Estimated by a model fitted to DFT

monoclinic HfO2 (P21/c), Ni on Hf's site next to interstitial F | ML-HSE06 | binding energy Eb ((Ni_Hf-F_i)• formed from Ni_Hf• + F_i×, positive = bound): 0.79 eV
hexagonal lanthanum oxide (P-3m1, trigonal), carbon atom occupying an oxygen lattice site adjacent to a potassium atom occupying a lanthanum lattice site | ML-estimated HSE06 (remark: shallow levels aren't counted) | (0/1-) level relative to the valence band maximum: 3.37 eV
α-quartz germanium dioxide (P3121, trigonal), calcium atom occupying a germanium lattice site adjacent to a titanium atom occupying a germanium lattice site | surrogate HSE06 (remark: shallow levels aren't counted) | (2+/1+) level relative to the valence band maximum: 0.55 eV
c-silicon, platinum at a substitutional site adjacent to vanadium at an interstitial site | ML-HSE06 | binding energy Eb (EF at midgap, positive = bound): 1.24 eV
baddeleyite (zirconia), phosphorus atom occupying an oxygen lattice site adjacent to a silicon atom occupying a zirconium lattice site | ML-predicted HSE06 (remark: shallow levels aren't counted) | (5+/3+) level relative to the valence band maximum: 2.18 eV
3C-SiC (F-43m), Cl on C's site next to a vacancy of C | ML-estimated HSE06 | binding energy Eb ((Cl_C-V_C)••• formed from Cl_C• + V_C••, positive = bound): 0.83 eV
In2O3 (Ia-3), Ta migration by the interstitial mechanism, bixbyite, charge +1 | estimated HSE06 | migration barrier: 1.84 eV
monoclinic gallium oxide, carbon atom occupying an oxygen lattice site adjacent to a molybdenum atom occupying a gallium lattice site | ML-predicted HSE06 | binding energy Eb ((C_O-Mo_Ga)′ formed from C_O′ + Mo_Ga×, positive = bound): 1.1 eV
c-boron nitride, calcium atom occupying a boron lattice site adjacent to a germanium atom occupying a boron lattice site | ML-predicted HSE06 | binding energy Eb ((Ca_B-Ge_B)′′ formed from Ca_B′ + Ge_B′, positive = bound): 0.11 eV
hexagonal gallium nitride, calcium atom occupying a gallium lattice site adjacent to a sodium atom occupying a gallium lattice site | estimated HSE06 | binding energy Eb ((Ca_Ga-Na_Ga)• formed from Ca_Ga× + Na_Ga•, positive = bound): 1.01 eV
β-silicon nitride, antimony diffusing interstitially, 1- charge state | ML-estimated r2SCAN | migration barrier: 0.3 eV
zinc blende cadmium telluride, lanthanum–vacancy pair moving on the cadmium sublattice, 1- charge state | ML-HSE06 | migration barrier: 1.5 eV